| Crystal | Functional | Remark | Schottky barrier Φn [eV] |
|---|---|---|---|
| Co2MnGe(110) [Fm-3m] on a SnF4(001) [I4/mmm] substrate | ML-r²SCAN+rVV10 with HSE06 band edges | this method failed a lab check | 0.06 |